Output of a DFT surrogate for real and hypothetical materials.

With ML-r2SCAN with HSE06 band edges, we obtain for VNi₂ in contact with AlGaN₂(000-1) (remark: this method failed a lab check) an n-type SBH of 1.8 eV.
Calculations on Sc4CS (Imma) with ML-DFT-r2SCAN yield an electron-phonon resistivity at 300 K of 57 micro-ohm cm.
With ML-r2SCAN+rVV10, we obtain for orthorhombic CaTiO₃(010) grown on tetragonal SnO₂(110) (remark: this method failed a lab check) a work of separation of 1.5 J m⁻².
Calculations on TiClF₅ (Immm, no. 71) with ML-r2SCAN+U yield an electron band mass of 1.6 m_e.
Calculations on Ba₃La₂O₆ (P-3m1, no. 164) with ML-DFT-r2SCAN yield a compression modulus of 85 GPa.
With ML-DFT-HSE06, we obtain for Ca₃Lu₂O₆ (Cmce, no. 64) an estimated Eg of 4.8 eV.
With ML-r2SCAN+D3, we obtain for a-Si₁₃Ga₁₁Te₆₃Se₁₃ (remark: a learned potential made the glass) a formation energy per atom of -0.1 eV/atom.
With ML-r2SCAN with HSE06's shift, we obtain for amorphous 45.5HfO₂–17.5Al₂O₃–24.7SiO₂–12.3La₂O₃ (mol%) (remark: a learned potential made the glass; this method failed a lab check) an estimated Tauc gap energy ET of 5.9 eV.
With ML-r2SCAN with HSE06 band edges, we obtain for Si on Al's site in CoAl2O4 (Fd-3m) (remark: further charges may be stable) a charge-state transition level (+/0) referenced to the VBM of 4.7 eV.
With ML-DFT-r2SCAN, we obtain for YIr₅Al₂ (I4/mmm, no. 139) (remark: without LO-TO splitting) a highest-frequency Γ mode without LO–TO splitting of 367 cm^-1.
Calculations on Mg₉ZnGa₂ (P4/mmm, no. 123) with ML-DFT-HSE06 yield an estimated Eg of 0.0 eV.
With ML-DFT-r2SCAN, we obtain for Bi at infinite dilution in tantalum metal (Im-3m, no. 229) a solution energy referenced to the solute's elemental chemical potential of 0.7 eV.
With ML-DFT-r2SCAN, we obtain for a-Ge₁₀As₁₇Se₂₉Ta₄₄ (remark: a learned potential made the glass) a static dielectric constant ε0 of 18.
With ML-r2SCAN+rVV10, we obtain for the (100) surface of SiTe2 (P21/c) (from the bulk band edges) an IP of 5.2 eV.
Calculations on a-Sb₅₆Ge₁₅Se₂₉ with ML-r2SCAN with HSE06's shift (remark: a learned potential made the glass; this method failed a lab check) yield an estimated Tauc gap energy ET of 0.3 eV.
With ML-DFT-r2SCAN, we obtain for Hf₂Pt₄SeAl (P-3m1, no. 164) a rigidity modulus of 54 GPa.